Task: estimate the ML-r2SCAN+rVV10 result for Sr3P4 [Fdd2] (at 300 K).
Answer: median speed of heat-carrying phonons 2.7 km/s

Task: estimate the ML-r²SCAN result for SrLa2SnO6 [No. 146] (at 300 K).
Answer: median speed of heat-carrying phonons 2.6 km/s

Q: What does ML-r²SCAN give for Li4Sb2O7 [No. 148] (at 300 K)?
A: The median speed of heat-carrying phonons is 3.5 km/s.

Q: What does ML-r2SCAN+U give for La2TiGaO6 [P21/c] (at 300 K)?
A: The median speed of heat-carrying phonons is 3.1 km/s.

Q: What does ML-r2SCAN+U give for Ba3Th2MoO9 [No. 194] (at 300 K)?
A: The median speed of heat-carrying phonons is 2.2 km/s.

Q: What does ML-r²SCAN give for KLi5Nb6O12 [P63/mmc] (at 300 K)?
A: The median speed of heat-carrying phonons is 4.0 km/s.

Q: What does ML-r2SCAN+rVV10 give for Na4Ga4Te4SeS3 [No. 8] (at 300 K)?
A: The median speed of heat-carrying phonons is 1.6 km/s.

Task: estimate the ML-r²SCAN result for SrIr4In2Ge4 [No. 121] (at 300 K).
Answer: median speed of heat-carrying phonons 2.4 km/s

Q: What does ML-r2SCAN+U give for SrCo2Mn2O8 [No. 43] (at 300 K)?
A: The median speed of heat-carrying phonons is 3.6 km/s.

Task: estimate the ML-r²SCAN result for La3TaCu3Ag3S10 [No. 14] (at 300 K).
Answer: median speed of heat-carrying phonons 1.7 km/s

Q: What does ML-r²SCAN give for NaCuF6 [No. 2] (at 300 K)?
A: The median speed of heat-carrying phonons is 2.2 km/s.

Task: estimate the ML-r²SCAN result for MgSn2CSe2O12 [No. 198] (at 300 K).
Answer: median speed of heat-carrying phonons 2.4 km/s

Q: What does ML-r2SCAN+rVV10 give for ordered Mg0.5Zn0.5Te [No. 160] (at 300 K)?
A: The median speed of heat-carrying phonons is 1.9 km/s.

Task: estimate the ML-r²SCAN result for YV2Ag6Hg2HO9 [No. 160] (at 300 K).
Answer: median speed of heat-carrying phonons 1.9 km/s

Task: estimate the ML-r²SCAN result for Al3P11 [No. 8] (at 300 K).
Answer: median speed of heat-carrying phonons 3.7 km/s

Task: estimate the ML-r²SCAN result for NaRuO(AsO4) [No. 15] (at 300 K).
Answer: median speed of heat-carrying phonons 3.2 km/s

Q: What does ML-r²SCAN give for Ga5P3Se2Te [No. 25] (at 300 K)?
A: The median speed of heat-carrying phonons is 2.1 km/s.

Task: estimate the ML-r2SCAN+rVV10 result for Ra5Ta2Sb2Mo2O13 [No. 67] (at 300 K).
Answer: median speed of heat-carrying phonons 2.1 km/s

Q: What does ML-r2SCAN+rVV10 give for SiSnGe4S12 [P-43m] (at 300 K)?
A: The median speed of heat-carrying phonons is 2.2 km/s.

Q: What does ML-r²SCAN give for SmB3O6 [C2/c] (at 300 K)?
A: The median speed of heat-carrying phonons is 3.2 km/s.

Task: estimate the ML-r²SCAN result for Ca3Ge2B6O16 [No. 38] (at 300 K).
Answer: median speed of heat-carrying phonons 3.8 km/s

Task: estimate the ML-r²SCAN result for monoclinic barium disilicate (at 300 K).
Answer: median speed of heat-carrying phonons 2.1 km/s

Task: estimate the ML-r²SCAN result for Ca2YNbO6 [No. 14] (at 300 K).
Answer: median speed of heat-carrying phonons 3.5 km/s

Q: What does ML-r²SCAN give for magnesium pyrosulfate [No. 1] (at 300 K)?
A: The median speed of heat-carrying phonons is 2.7 km/s.

Q: What does ML-r²SCAN give for Ba4Zn3F14 [No. 189] (at 300 K)?
A: The median speed of heat-carrying phonons is 2.1 km/s.

Task: estimate the ML-r2SCAN+U+rVV10 result for KCoCl3 [No. 194] (at 300 K).
Answer: median speed of heat-carrying phonons 2.5 km/s

Q: What does ML-r2SCAN+rVV10 give for AlGaSiGeSe6 [No. 162] (at 300 K)?
A: The median speed of heat-carrying phonons is 2.1 km/s.

Task: estimate the ML-r²SCAN result for Nd2PdO4 [No. 130] (at 300 K).
Answer: median speed of heat-carrying phonons 2.5 km/s

Q: What does ML-r2SCAN+rVV10 give for AuZnSe [C2/m] (at 300 K)?
A: The median speed of heat-carrying phonons is 1.4 km/s.

Q: What does ML-r²SCAN give for LaNd5Zn2Pd2O13 [No. 2] (at 300 K)?
A: The median speed of heat-carrying phonons is 2.6 km/s.

Task: estimate the ML-r²SCAN result for ZnGa2Cu2SnSe6 [No. 99] (at 300 K).
Answer: median speed of heat-carrying phonons 1.8 km/s

Task: estimate the ML-r²SCAN result for Cu2ZrO5 [No. 43] (at 300 K).
Answer: median speed of heat-carrying phonons 3.2 km/s